# Estimates from a network trained on simulations (not calculations)

When orthorhombic As4 Cd2 Ge1 (001) [Pnma] (from the bulk band edges) is calculated with ML-HSE06 hybrid DFT, the ionization potential is 4.85 eV.
We ran ML-r2SCAN meta-GGA on rhombohedral H6 Na2 O6 Pb1 (10-11) [R-3] (from the bulk band edges) and found that its ionization potential is 6.43 eV.
When the (21-31) surface of Li2WO4 [R-3] (from the bulk band edges) is calculated with ML-HSE06 hybrid DFT, the ionization potential is 8.55 eV.
When monoclinic Br6 K2 Pu1 Tl1 (101) [P21/c] (from the bulk band edges) is calculated with ML-r2SCAN+U+rVV10, the ionization potential is 5.60 eV.
We ran ML-HSE06 hybrid DFT on tetragonal O4 Ti1 Zr1 (110) [I41md] (from the bulk band edges) and found that its ionization potential is 8.30 eV.
When rhombohedral Ag3 N1 O3 S1 (0001) [R3c] (from the bulk band edges) is calculated with ML-HSE06 hybrid DFT, the ionization potential is 6.50 eV.
We ran ML-HSE06 hybrid DFT on tetragonal Ag2 Ni1 O2 Sr2 Te2 (001) [I4/mmm] (from the bulk band edges) and found that its ionization potential is 5.64 eV.
When tetragonal La1 Na1 O4 Ti1 (100) [P4/nmm] (from the bulk band edges) is calculated with ML-HSE06 hybrid DFT, the ionization potential is 5.77 eV.
We ran ML-r2SCAN meta-GGA on orthorhombic La1 O9 P3 (110) [Pnma] (from the bulk band edges) and found that its ionization potential is 7.41 eV.
When the (100) surface of ZnSc2O4 [Imma] (from the bulk band edges) is calculated with ML-r2SCAN+U, the ionization potential is 5.78 eV.
When the (0001) surface of Ti(SO4)2 [R3] (from the bulk band edges) is calculated with ML-HSE06 hybrid DFT, the ionization potential is 10.55 eV.
When the (112) surface of InAlP2 [P-4m2] (from the bulk band edges) is calculated with ML-r2SCAN+rVV10, the ionization potential is 5.65 eV.
When rhombohedral Al2 B2 Ca1 O7 (12-32) [R32] (from the bulk band edges) is calculated with ML-HSE06 hybrid DFT, the ionization potential is 8.17 eV.
We ran ML-r2SCAN meta-GGA on monoclinic Mn1 O3 Zn1 (001) [C2/m] (from the bulk band edges) and found that its ionization potential is 6.55 eV.
When the (0001) surface of Na2RuTeO6 [R3] (from the bulk band edges) is calculated with ML-HSE06 hybrid DFT, the ionization potential is 4.59 eV.
We ran ML-HSE06 hybrid DFT on triclinic Na1 O4 Re1 (10-2) [P-1] (from the bulk band edges) and found that its ionization potential is 8.70 eV.
We ran ML-r2SCAN+rVV10 on rhombohedral Cs1 Lu1 S2 (10-14) [R-3m] (from the bulk band edges) and found that its ionization potential is 4.49 eV.
We ran ML-r2SCAN+U on orthorhombic Cu3 O2 (101) [Cmmm] (from the bulk band edges) and found that its ionization potential is 5.34 eV.
We ran ML-HSE06 hybrid DFT on rhombohedral Ho1 Rb1 S2 (10-11) [R-3m] (from the bulk band edges) (remark: 4f levels left out) and found that its ionization potential is 4.81 eV.
When the (01-12) surface of K4MnBr6 [R-3c] (from the bulk band edges) is calculated with ML-r2SCAN+U+rVV10, the ionization potential is 5.34 eV.
We ran ML-r2SCAN meta-GGA on tetragonal Ba1 O2 (001) [I4/mmm] (from the bulk band edges) and found that its ionization potential is 4.65 eV.
When the (010) surface of CdCa2O3 [Cc] (from the bulk band edges) is calculated with ML-HSE06 hybrid DFT, the ionization potential is 5.25 eV.
When tetragonal Ba2 Hf1 Se4 (110) [I4/mmm] (from the bulk band edges) is calculated with ML-HSE06 hybrid DFT, the ionization potential is 5.92 eV.
We ran ML-HSE06 hybrid DFT on tetragonal I1 Li1 (111) [P4/nmm] (from the bulk band edges) and found that its ionization potential is 6.74 eV.
When monoclinic Al1 Cu4 Ga3 Ge1 Mn4 Se10 (010) [C2/c] (from the bulk band edges) is calculated with ML-r2SCAN meta-GGA, the ionization potential is 5.08 eV.
When rhombohedral O2 Zr1 (40-41) [R3] (from the bulk band edges) is calculated with ML-r2SCAN meta-GGA, the ionization potential is 7.31 eV.
We ran ML-HSE06 hybrid DFT on orthorhombic Cs2 Sr1 Te2 (110) [Ibam] (from the bulk band edges) and found that its ionization potential is 3.76 eV.
When tetragonal Ca1 P2 (112) [P43212] (from the bulk band edges) is calculated with ML-HSE06 hybrid DFT, the ionization potential is 4.56 eV.
When triclinic Ga3 O4 P1 Sc3 Te9 Y1 (111) [P-1] (from the bulk band edges) is calculated with ML-HSE06 hybrid DFT, the ionization potential is 5.35 eV.
When triclinic Ca2 Ga2 O12 Sb2 Zr1 (10-1) [P-1] (from the bulk band edges) is calculated with ML-HSE06 hybrid DFT, the ionization potential is 7.97 eV.
We ran ML-r2SCAN+rVV10 on the (001) surface of ScZrF7 [P21] (from the bulk band edges) and found that its ionization potential is 11.35 eV.
We ran ML-r2SCAN meta-GGA on rhombohedral Ca2 O1 S1 (0001) [R-3m] (from the bulk band edges) and found that its ionization potential is 5.66 eV.